Properties predicted by machine learning

| crystal | symmetry | theory | electronic contribution to the dielectric constant |
|---|---|---|---|
| GeCOF6 | P1 | ML-DFT (r2SCAN) | 1.95 |